Estimated by a model fitted to DFT

monoclinic hafnium(IV) oxide (P21/c), (C_{O}–Na_{i}) defect complex by ML-HSE06 hybrid DFT (remark: shallow levels aren't counted) => transition level above valence band (+2/0) 2.67 eV